Wherever a method is named below, the value is a machine-learned estimate of what it would give, not a calculation or measurement. Some random noise has been added.

For the Na/SiGe (110) interface with selenium on the Si sublattice (remark: an idealized interface), the interfacial dopant segregation energy at the ML-r2SCAN meta-GGA level of theory is about -2.57 eV.
Question: For Ni$_2$Si (Co2Si type) on SiGe (110) with beryllium at a site normally held by Si at the interface (remark: an idealized interface), what is the interface segregation energy (referenced to the dopant inside the semiconductor, negative if the best interface site attracts it) in ML-r2SCAN meta-GGA? Answer: -1.3 eV.
ML-r2SCAN meta-GGA predicts the segregation energy (final minus initial energy as the dopant leaves the semiconductor interior for the best interface site) for a single hafnium interstitial at the interface of Si (100) with an overlayer of Si$_x$Ge$_{1-x}$O$_2$ (x = 0.9) (remark: an idealized interface; a learned potential made the glass) to be about -1.82 eV.
The entry for an interstitial boron atom at the buried interface of Be-covered Ge (110) (remark: an idealized interface) records the ML-r2SCAN meta-GGA segregation energy (energy change on moving the dopant from inside the semiconductor to its most stable interface site) as -3.05 eV.
[ML-r2SCAN meta-GGA] The interfacial segregation energy (energy at the preferred interface site, taking the semiconductor interior as zero) for bismuth occupying one Ge site in the interfacial region of Ho$_{0.7}$Si$_{0.3}$O$_{1.41}$N$_{0.16}$/Ge (100) (remark: an idealized interface; a learned potential made the glass) is -0.75 eV.
Estimated bulk-to-interface segregation energy for the sulfur-on-Ge substitution sitting between the TaGe$_2$ film and the Ge (111) surface (remark: an idealized interface) (ML-r2SCAN meta-GGA): -2.6 eV.
For the S_i defect at the junction of Hf$_5$Ga$_3$ (relaxed from COD 1523286) and SiGe (110) (remark: an idealized interface), the interfacial dopant segregation energy expected from ML-r2SCAN meta-GGA is about -2.19 eV.
The ML-r2SCAN meta-GGA number for the dopant segregation energy (positive if the dopant prefers the semiconductor interior to every interface site) of the Ga$_2$O$_3$/Si (100) heterointerface hosting interstitial molybdenum (remark: an idealized interface; a learned potential made the glass) is -0.2 eV.
Our ML-r2SCAN meta-GGA estimate of the dopant segregation energy (best interface site relative to the semiconductor interior, negative if the interface is preferred) for an extra tantalum atom between lattice sites at the interface of Si (111) with an overlayer of Zr$_5$Si$_3$ (remark: an idealized interface) is -2.97 eV.
Within the ML-r2SCAN meta-GGA approximation, the dopant segregation energy (best interface site relative to the semiconductor interior, negative if the interface is preferred) for sulfur substituting for Si at the Ta$_{0.7}$Ga$_{0.3}$O$_{2.2}$/Si (100) interface (remark: an idealized interface; a learned potential made the glass) takes the value -0.9 eV.
For antimony substituting for Si at an interface site in the Pb/Si (100) stack (remark: an idealized interface), the interface segregation energy expected from ML-r2SCAN meta-GGA is -1.45 eV.
We consider ruthenium at an interstitial site at the interface of LaGa$_2$ on Si (100) (remark: an idealized interface), for which the ML-r2SCAN meta-GGA interface segregation energy (referenced to the dopant inside the semiconductor, negative if the best interface site attracts it) is about -1.7 eV.
We consider the Ga$_2$O$_3$/Ge (100) interface with substitutional antimony (remark: an idealized interface; a learned potential made the glass), for which the ML-r2SCAN meta-GGA segregation energy (minimum dopant energy over interface sites minus its energy within the semiconductor) is about -0.35 eV.
The entry for the Ge_Si substitutional defect at the plane of contact between ScSi (CrB type) and Si (111) (remark: an idealized interface) records the ML-r2SCAN meta-GGA segregation energy (minimum dopant energy over interface sites minus its energy within the semiconductor) as about -0.2 eV.
The ML-r2SCAN meta-GGA result for the interface segregation energy (referenced to the dopant inside the semiconductor, negative if the best interface site attracts it) of selenium on the Si sublattice at the interface between NbAu$_2$ and Si (111) (remark: an idealized interface) is about -1.1 eV.
In this work, the interfacial segregation energy for one niobium atom in an interstitial position at the interface between ScPt$_3$ and Si (100) (remark: an idealized interface) at the ML-r2SCAN meta-GGA level is -2.6 eV.
Evaluating the interfacial segregation energy (energy at the preferred interface site, taking the semiconductor interior as zero) for an extra sulfur atom between lattice sites at the buried interface of PtSn$_2$-covered Si (100) (remark: an idealized interface) with ML-r2SCAN meta-GGA gives -1.9 eV.
